{"formula": "Tb4CuAl12", "sg": "Im-3m", "case": "neutral Al vacancy", "xc": "ML-r²SCAN", "remark": "4f moments left out", "change in net magnetic moment per vacancy [μB]": 0.004}
{"formula": "Sr3Te4", "sg": "R-3m", "case": "neutral Sr vacancy", "xc": "ML-r²SCAN", "change in net magnetic moment per vacancy [μB]": 0.000}